## Ga (010) on a Si2N2O (110) substrate
ML-r2SCAN+rVV10 with HSE06 band edges results
Schottky barrier height for electrons: 4.02 eV

## MgInFeO4 (No. 91)
ML-r2SCAN+U and HSE06 results
static k value: 11.3